Estimated by a model fitted to DFT

α-Pa(110) on NaCl-type ThGe(100); estimated r²SCAN+rVV10; W$_{sep}$ 2.4 J/m^2
P-43m Cu3NbS4(100) on R-3c PrAlO3(01-12); estimated r²SCAN+rVV10; W$_{sep}$ 1.2 J/m^2
fcc Co(100) on hexagonal ScB$_2$(0001); estimated r²SCAN+rVV10; W$_{sep}$ 5.4 J/m^2
cubic RuAl(100) on tetragonal Nb$_{21}$S$_8$(110); estimated r²SCAN+rVV10; W$_{sep}$ 5.6 J/m^2
Pbam Ti9Se2(010) on P4/nmm InBi(001); estimated r²SCAN+rVV10; W$_{sep}$ 1.3 J/m^2
orthorhombic FeAl$_6$(100) on tetragonal Ni$_3$P(100); estimated r²SCAN+rVV10; W$_{sep}$ 3.3 J/m^2
hexagonal Mg(0001) on orthorhombic Cu$_3$Sn(021); estimated r²SCAN+rVV10; W$_{sep}$ 1.7 J/m^2
orthorhombic RuB$_2$(110) on orthorhombic RuAs$_2$(001); estimated r²SCAN+rVV10 (remark: this method failed a lab check: work of separation); W$_{sep}$ 3 J/m^2
Fm-3m Na2Te(111) on P42/nmc ZrO2(100); estimated r²SCAN+rVV10; W$_{sep}$ 0.6 J/m^2
cubic SrPd$_2$(100) on orthorhombic LaRh(001); estimated r²SCAN+rVV10; W$_{sep}$ 2.2 J/m^2
cubic SrO(100) on cubic KCl(100); estimated r²SCAN+rVV10; W$_{sep}$ 0.3 J/m^2
delafossite PtCoO$_2$(0001) on α-V$_2$C(010); estimated r²SCAN+rVV10; W$_{sep}$ 6.3 J/m^2
hexagonal PtSn(10-10) on cubic Li$_2$Te(111); estimated r²SCAN+rVV10 (remark: this method failed a lab check: work of separation); W$_{sep}$ 0.8 J/m^2
cubic LaPt$_2$(111) on hexagonal AlN(11-20); estimated r²SCAN+rVV10 (remark: this method failed a lab check: work of separation); W$_{sep}$ 2.1 J/m^2
P63/mmc YCuO2(10-10) on R-3m MgAl2Se4(0001); estimated r²SCAN+rVV10; W$_{sep}$ 0.3 J/m^2
pyrochlore Bi$_2$Ir$_2$O$_7$(100) on cubic ZrMo$_2$(100); estimated r²SCAN+rVV10; W$_{sep}$ 5.3 J/m^2
orthorhombic BaPd(010) on orthorhombic ScSi(010); estimated r²SCAN+rVV10; W$_{sep}$ 1 J/m^2
Fm-3m DyH2(111) on Fm-3m AcH2(111); estimated r²SCAN+rVV10; W$_{sep}$ 0.9 J/m^2
hexagonal Tm(0001) on orthorhombic Pt$_2$Ge$_3$(100); estimated r²SCAN+rVV10; W$_{sep}$ 4 J/m^2
P-6m2 WC(11-20) on Fm-3m Ag(110); estimated r²SCAN+rVV10; W$_{sep}$ 2.4 J/m^2
Fm-3m VN(100) on P-6m2 WN(10-10); estimated r²SCAN+rVV10; W$_{sep}$ 2.3 J/m^2
In(101) on ThO2(111) (fluorite structure); estimated r²SCAN+rVV10 (remark: this method failed a lab check: a work of adhesion's change between two substrates); W$_{sep}$ 0.5 J/m^2
CsCl-type YbIn(111) on cubic Ir(111); estimated r²SCAN+rVV10; W$_{sep}$ 3.4 J/m^2
β-WP$_2$(010) on hexagonal Nd(0001); estimated r²SCAN+rVV10; W$_{sep}$ 2.9 J/m^2
hexagonal VB$_2$(10-11) on fcc Al(111); estimated r²SCAN+rVV10; W$_{sep}$ 2.4 J/m^2
orthorhombic Fe$_3$C(110) on bcc Li(110); estimated r²SCAN+rVV10; W$_{sep}$ 1.9 J/m^2
I41md NbAs(103) on Im-3m Li(110); estimated r²SCAN+rVV10; W$_{sep}$ 2 J/m^2
hexagonal PtSn(10-11) on cubic RhSi(100); estimated r²SCAN+rVV10; W$_{sep}$ 2.5 J/m^2
Li(110) on Co2Si-structured Ni$_2$Si(101); estimated r²SCAN+rVV10 (remark: this method has passed no lab check, and failed one on pairs that react); W$_{sep}$ 2.6 J/m^2
tetragonal AlInP$_2$(112) [zincblende (110)] on cubic ScPtSb(110); estimated r²SCAN+rVV10; W$_{sep}$ 1.4 J/m^2
tetragonal TiAl$_3$(112) on hexagonal Hf$_5$Ge$_3$(10-10); estimated r²SCAN+rVV10; W$_{sep}$ 3.5 J/m^2
cubic TbNiSb(110) on tetragonal AcOBr(001); estimated r²SCAN+rVV10; W$_{sep}$ 0.5 J/m^2